Machine-learning estimates, not calculations

When cubic TiRu(110) deposited on cubic Y2O3(110) is calculated with ML-estimated r2SCAN+rVV10 (remark: this method failed a lab check: work of separation), the work of interfacial separation is 1.81 J m-2.